Estimated by a model fitted to DFT

Formula & Symmetry & System & Functional & Result \\
\hline
InGaZnO4 & P2/m & Ag on Ga's site next to Hf on In's site, an ordered alloy & estimated HSE06 & binding energy (positive if they attract) (Ag_Ga(+1) + Hf_In(+1) → Ag_Ga–Hf_In(+2)) -0.1 eV \\
wurtzite AlN & No. 186 & Ba substituting for Al paired with Mn substituting for Al & ML-HSE06 & binding energy (positive if they attract) (between neutral defects) 1.03 eV \\
sapphire (Al2O3) & - & Sb substituting for Al paired with a Cu interstitial defect & ML-estimated HSE06 & binding energy (positive if they attract) (between neutral defects) 2.02 eV \\
rutile GeO2 & P42/mnm & C on O's site next to Cd on Ge's site & ML-predicted HSE06 & binding energy (positive if they attract) (C_O(-1) + Cd_Ge(-2) → C_O–Cd_Ge(-3)) -1.12 eV \\
alpha-quartz SiO2 & P3221 & interstitial Be next to interstitial Cr & estimated HSE06 & binding energy (positive if they attract) (Fermi level at mid-gap) -0.09 eV \\
zinc-blende ZnSe & F-43m & interstitial Cl next to interstitial Cu & ML-predicted HSE06 & binding energy (positive if they attract) (Cl_i(-1) + Cu_i(+1) → Cl_i–Cu_i(0)) 0.73 eV \\
bixbyite In2O3 & Ia-3 & Ge on In's site next to Ta on In's site & ML-predicted HSE06 & binding energy (positive if they attract) (Ge_In(+1) + Ta_In(+2) → Ge_In–Ta_In(+3)) -0.49 eV \\
monoclinic HfO2 & No. 14 & Ti substituting for Hf paired with a Cr interstitial defect & ML-HSE06 & binding energy (positive if they attract) (between neutral defects) 0.95 eV \\
zinc blende BN & - & Ta substituting for B paired with Zn substituting for B & ML-HSE06 & binding energy (positive if they attract) (between neutral defects) 4.37 eV \\
wurtzite ZnO & No. 186 & Si substituting for Zn paired with a Li interstitial defect & estimated HSE06 & binding energy (positive if they attract) (between neutral defects) -1.03 eV \\
sinoite (Si2N2O) & - & In substituting for Si paired with P substituting for Si & estimated HSE06 & binding energy (positive if they attract) (between neutral defects) 5.56 eV \\
Si-I & - & Fe interstitial defect paired with a Mn interstitial defect & ML-predicted HSE06 & binding energy (positive if they attract) (Fe_i(+1) + Mn_i(+1) → Fe_i–Mn_i(+2)) 0.24 eV \\
C & No. 227 & substitutional Te impurity paired with a H interstitial defect & surrogate HSE06 & binding energy (positive if they attract) (Te_C(0) + H_i(-1) → Te_C–H_i(-1)) 0.83 eV \\
cubic GaAs & - & As antisite on the Ga site paired with Hf substituting for Ga & estimated HSE06 & binding energy (positive if they attract) (between neutral defects) 0.23 eV \\
cubic Sc2O3 & - & Lu substituting for Sc paired with Mg substituting for Sc & ML-HSE06 & binding energy (positive if they attract) (between neutral defects) 0.08 eV \\
2H-MoS2 & No. 194 & W substituting for Mo paired with a vanadium interstitial defect & estimated HSE06 & binding energy (positive if they attract) (between neutral defects) 0.06 eV \\
rhombohedral LaAlO3 & - & Ge substituting for La paired with Nb substituting for La & ML-estimated HSE06 & binding energy (positive if they attract) (Ge_La(-3) + Nb_La(0) → Ge_La–Nb_La(-3)) 0.67 eV \\
zinc blende ZnS & - & Ag substituting for Zn paired with C substituting for Zn & ML-estimated HSE06 & binding energy (positive if they attract) (Fermi level at mid-gap) 1.07 eV \\
zinc blende InP & No. 216 & Fe substituting for In paired with Si substituting for In & ML-HSE06 & binding energy (positive if they attract) (Fe_In(0) + Si_In(+1) → Fe_In–Si_In(+1)) -0.01 eV \\
A-La2O3 & - & Sn substituting for La paired with a La vacancy & surrogate HSE06 & binding energy (positive if they attract) (Sn_La(+1) + v_La(-3) → Sn_La–v_La(-2)) 0.66 eV \\
2H-WSe2 & No. 194 & Re substituting for W paired with a Cu interstitial defect & ML-HSE06 & binding energy (positive if they attract) (Re_W(0) + Cu_i(0) → Re_W–Cu_i(0)) 0.52 eV \\
wurtzite GaN & P63mc & Li on Ga's site next to interstitial Ga & ML-estimated HSE06 & binding energy (positive if they attract) (Li_Ga(-2) + Ga_i(+3) → Li_Ga–Ga_i(+1)) 5.58 eV \\
2H-WS2 & P63/mmc & Si on W's site next to a vacancy of W & estimated HSE06 & binding energy (positive if they attract) (Si_W(-1) + v_W(-1) → Si_W–v_W(-2)) 0.6 eV \\
cubic AlAs & - & N substituting for As paired with O substituting for As & estimated HSE06 & binding energy (positive if they attract) (between neutral defects) 0.32 eV \\